# Neural-network predictions for real and hypothetical materials (not simulated directly)

Crystal & Symmetry & System & Theory & Remark & Result \\
\hline
thallium yttrium sulfide (TlYS$_2$) & R$\bar{3}$m, rhombohedral & point defect Tl$_{\mathrm{i}}$, optimal growth conditions for forming the defect & ML-r2SCAN+rVV10 with HSE06 band edges & further charges may be stable & formation energy with Fermi level in mid gap 2.0 eV \\
SrCu$_2$GeSe$_4$ & Ama2, orthorhombic & point defect V$_{\mathrm{Ge}}$, optimal growth conditions for forming the defect & ML-r2SCAN with HSE06 band edges & further charges may be stable & formation energy with Fermi level in mid gap 2.4 eV \\
LiBe$_2$BO$_4$ & I$\bar{4}$, tetragonal & point defect V$_{\mathrm{B}}$, optimal growth conditions for forming the defect & ML-r2SCAN with HSE06 band edges & further charges may be stable & formation energy with Fermi level in mid gap 1.7 eV \\
disodium sulfide (Na$_2$S) & Fm$\bar{3}$m, cubic & point defect N$_{\mathrm{S}}$, optimal growth conditions for forming the defect & ML-r2SCAN with HSE06 band edges & further charges may be stable & formation energy with Fermi level in mid gap 2.4 eV \\
double perovskite barium indium niobate & - & point defect Ti$_{\mathrm{Nb}}$, optimal growth conditions for forming the defect & ML-r2SCAN with HSE06 band edges & further charges may be stable & formation energy with Fermi level in mid gap -0.9 eV \\
Ba2Sn & Pnma & Ga on Sn's site, in the growth that favours it most & ML-r2SCAN with HSE06 band edges & further charges may be stable & formation energy with Fermi level in mid gap 0.3 eV \\
titania (TiO$_2$) & Pbca, orthorhombic & point defect N$_{\mathrm{O}}$ & an ML model of the study of a defect (r2SCAN, against HSE06's band edges) & further charges may be stable & defect's formation energy in mid-gap, under the growth that favours it 2.1 eV \\
mercury aluminum chloride (HgAl$_2$Cl$_8$) & C2/c, monoclinic & point defect Sr$_{\mathrm{Cl}}$, optimal growth conditions for forming the defect & ML-r2SCAN+rVV10 with HSE06 band edges & further charges may be stable & formation energy with Fermi level in mid gap 1.8 eV \\
CdInPS & R3m, rhombohedral & point defect Si$_{\mathrm{P}}$, optimal growth conditions for forming the defect & ML-r2SCAN+rVV10 with HSE06 band edges & further charges may be stable & formation energy with Fermi level in mid gap 1.6 eV \\
zinc metasilicate (ZnSiO$_3$) & C2/c, monoclinic & point defect Cr$_{\mathrm{Zn}}$, optimal growth conditions for forming the defect & ML-r2SCAN with HSE06 band edges & further charges may be stable & formation energy with Fermi level in mid gap 0.5 eV \\
tristrontium tungstate (Sr$_3$WO$_6$) & R$\bar{3}$, rhombohedral & point defect W$_{\mathrm{Sr}}$, optimal growth conditions for forming the defect & ML-r2SCAN with HSE06 band edges & further charges may be stable & formation energy with Fermi level in mid gap -0.1 eV \\
lithium indium sulfide (LiIn$_5$S$_8$) & F$\bar{4}$3m, cubic & point defect Sn$_{\mathrm{In}}$, optimal growth conditions for forming the defect & ML-r2SCAN with HSE06 band edges & further charges may be stable & formation energy with Fermi level in mid gap -0.7 eV \\
NASICON-type SrZr$_4$(PO$_4$)$_6$ & - & point defect Tb$_{\mathrm{Sr}}$, optimal growth conditions for forming the defect & ML-r2SCAN with HSE06 band edges & further charges may be stable & formation energy with Fermi level in mid gap 1.0 eV \\
stannous oxide (SnO) & Pmn2$_1$, orthorhombic & point defect Fe$_{\mathrm{Sn}}$ & an ML model of the study of a defect (r2SCAN+rVV10, against HSE06's band edges) & further charges may be stable & defect's formation energy in mid-gap, under the growth that favours it 1.6 eV \\
TiGeO$_3$ & R$\bar{3}$, rhombohedral & point defect C$_{\mathrm{O}}$ & an ML model of the study of a defect (r2SCAN+rVV10, against HSE06's band edges, with one trapped carrier's self-interaction removed) & further charges may be stable & defect's formation energy in mid-gap, under the growth that favours it 3.7 eV \\
Tb2S3 & Pnma & N on S's site, in the growth that favours it most & ML-r2SCAN with HSE06 band edges & further charges may be stable & formation energy with Fermi level in mid gap 2.0 eV \\